{"formula": "MnOF3", "sg": "C2/c", "xc": "ML-r2SCAN+U", "estimated band gap [eV]": 1.01}